Approximate values from a learned model for materials that may not exist (not simulated directly).

| Formula | Space group | Theory | Remark | Predicted absorption onset relative to the band gap [eV] |
|---|---|---|---|---|
| monoclinic Cu2 F12 Sb5 | No. 12 | ML-r²SCAN shifted to the HSE06 gap | - | 0.133 |
| tetragonal Cl2 F12 H1 Na1 | No. 140 | ML-r²SCAN shifted to the HSE06 gap | - | 0.116 |
| triclinic C₁₀H₁₂INO₄ | No. 2 | ML-r²SCAN+rVV10 shifted to the HSE06 gap | - | 0.062 |
| triclinic C₁₅H₁₆ClN₃O₄ | No. 2 | ML-r²SCAN+rVV10 shifted to the HSE06 gap | - | 0.046 |
| monoclinic Co4 Mn9 O26 | No. 15 | ML-r²SCAN+U shifted to the HSE06 gap | - | 0.141 |
| orthorhombic Ca1 Cs10 Na1 Sb7 Si2 | No. 62 | ML-r²SCAN+rVV10 shifted to the HSE06 gap | - | 0.165 |
| triclinic C₁₆H₁₆N₆Te₁₂ | No. 2 | ML-r²SCAN+rVV10 shifted to the HSE06 gap | - | 0.104 |
| orthorhombic As2 Ga1 Li1 Zn1 | No. 43 | ML-r²SCAN shifted to the HSE06 gap | - | 0.119 |
| orthorhombic Br3 Cl1 Te1 | No. 31 | ML-r²SCAN+rVV10 shifted to the HSE06 gap | - | 0.166 |
| triclinic Cl10 Fe6 Re1 | No. 1 | ML-r²SCAN+rVV10 shifted to the HSE06 gap | - | 0.084 |
| hexagonal As4 I1 Li1 O6 | No. 191 | ML-r²SCAN+rVV10 shifted to the HSE06 gap | - | 0.558 |
| trigonal Mo2 O1 Se3 | No. 156 | ML-r²SCAN+rVV10 shifted to the HSE06 gap | - | 0.682 |
| Na2TiSeO6 | Imm2 | ML-r²SCAN shifted to the HSE06 gap | - | 0.682 |
| rhombohedral Al3 B4 Er1 O12 | No. 155 | ML-r²SCAN shifted to the HSE06 gap | 4f levels left out | 0.137 |
| triclinic C₆H₅AsN₂Se₂ | No. 2 | ML-r²SCAN+rVV10 shifted to the HSE06 gap | - | 0.122 |
| triclinic Cl5 Fe1 I2 Mn1 Na3 | No. 2 | ML-r²SCAN+U+rVV10 shifted to the HSE06 gap | - | 0.267 |
| Mn2Fe3V(NbO4)6 | R3 | ML-r²SCAN+U shifted to the HSE06 gap | - | 0.065 |
| triclinic Br2 Ca1 I2 Rb2 | No. 1 | ML-r²SCAN+rVV10 shifted to the HSE06 gap | - | 0.100 |
| Ga6O7F5 | Pm | ML-r²SCAN+U shifted to the HSE06 gap | - | 0.334 |
| monoclinic H8 O4 Pb1 Sn12 | No. 15 | ML-r²SCAN+rVV10 shifted to the HSE06 gap | - | 0.308 |
| monoclinic Ag4 F18 Li2 Si3 | No. 5 | ML-r²SCAN shifted to the HSE06 gap | - | 0.907 |
| cubic Cl1 Tl1 | No. 225 | ML-r²SCAN+rVV10 shifted to the HSE06 gap | - | 0.019 |
| triclinic Cl10 Np6 Re1 | No. 1 | ML-r²SCAN+rVV10 shifted to the HSE06 gap | - | 0.082 |
| tetragonal Fe2 Te4 Zn1 | No. 111 | ML-r²SCAN+rVV10 shifted to the HSE06 gap | - | 0.324 |